Rough figures, taken from calculations and perturbed at random.

Result for S on O's site next to Ta on Hf's site in monoclinic HfO2 (P21/c) (remark: a level of S_O–Ta_Hf may be missing), approximate r²SCAN level, metastable transition level above valence band (+2/+1): about 0.65 eV.
For reference, the approximate HSE metastable transition level above valence band (-2/-3) for the C$_{\mathrm{O}}$–Cu$_{\mathrm{i}}$ complex in quartz (silica) (P3$_{2}$21) (remark: the host may rearrange around C_O–Cu_i(-3); C_O–Cu_i(-3) may not be converged) is about 6.7 eV.
Result for the Zn$_{\mathrm{Al}}$–H$_{\mathrm{i}}$ complex in aluminum nitride, approximate r²SCAN level, metastable transition level above valence band (-1/-2): about 2.6 eV.
Question: For the Ti$_{\mathrm{Si}}$–V$_{\mathrm{N}}$ complex in beta-silicon nitride (P6$_{3}$/m), what is the metastable transition level above valence band (+3/+2) in approximate HSE? Answer: 0.4 eV.
As for Si on Zn's site next to a vacancy of O in wurtzite ZnO (P63mc), the metastable transition level above valence band (+3/+2) with approximate HSE comes out at 0.66 eV.
The approximate r²SCAN functional places the metastable transition level above valence band (+2/+1) for C$_{\mathrm{O}}$ in monoclinic gallium oxide at about 1.6 eV.
The approximate r²SCAN result for the metastable transition level above valence band (-1/-2) of the H$_{\mathrm{i}}$–H$_{\mathrm{i}}$ complex in sinoite (disilicon dinitride oxide) (remark: the host may rearrange around H_i–H_i(-2)) is about 3.68 eV.
Entry for W on Hf's site next to Y on Hf's site in HfZrO4 (Pc, an ordered alloy) (remark: some electrons of W_Hf–Y_Hf(-4) may be the host's own): approximate HSE metastable transition level above valence band (-3/-4) = 5.18 eV.
[approximate r²SCAN] The metastable transition level above valence band (-2/-3) for the O$_{\mathrm{N}}$–V$_{\mathrm{Si}}$ complex in beta-silicon nitride (remark: O_N–v_Si can rearrange into a lower defect) is about 1.90 eV.
The entry for the C$_{\mathrm{O}}$–Si$_{\mathrm{Zr}}$ complex in monoclinic zirconia (P2$_{1}$/c) records the approximate HSE metastable transition level above valence band (+1/0) as about 4.24 eV.
The approximate r²SCAN result for the metastable transition level above valence band (0/-1) of Al on Sc's site next to a vacancy of Sc in cubic Sc2O3 (Ia-3) is about 1.08 eV.
If approximate r²SCAN is used for the F$_{\mathrm{N}}$–Si$_{\mathrm{Ga}}$ complex in gallium nitride, the resulting metastable transition level above valence band (+3/+2) is 1.6 eV.
The entry for the Y$_{\mathrm{La}}$–O$_{\mathrm{i}}$ complex in hexagonal lanthanum oxide (P-3m1) records the approximate r²SCAN metastable transition level above valence band (+2/+1) as about 0.2 eV.
